Wherever a method is named below, the value is a machine-learned estimate of what it would give, not a calculation or measurement. Some random noise has been added.

The estimated r2SCAN prediction for the work of adhesion (energy per area to part the interface into relaxed surfaces, leaving the impurity where the energy is lower) of the Fe(110)/Pd-ended PdCoO2(0001) (delafossite structure) stack with F at a dose of 5.8e14 cm^-2 between the layers (remark: not checked against measurements) is about 2.1 J/m².
Applied to a vacancy with one N and three Mg on neighbouring lattice sites in silicon, estimated HSE06 gives the full dissociation energy (cost of separating the cluster into a vacancy and individual dopants, all neutral) as 6.1 eV.
The table lists the estimated r2SCAN interface segregation energy (lowest-energy interface site minus semiconductor bulk site) for the Zn_Si substitutional defect at the junction of Zr2Cu and Si(111) (remark: an idealized interface) as -1.8 eV.
Estimated r2SCAN+rVV10 puts the relaxed separation energy per unit area for the Pt(111)/Al2SiO5(001) (andalusite structure) boundary decorated with a sheet density of 9.0e14 F atoms per cm² (remark: this method failed a lab check: a work of adhesion's change between two substrates) at about 1.5 J/m².
Note that the estimated HSE06 association energy (energy released on pairing, with all species neutral) for a complex of interstitial Mn and C on the O sublattice at nearest-neighbour separation in θ-Al2O3 is 5.4 eV.
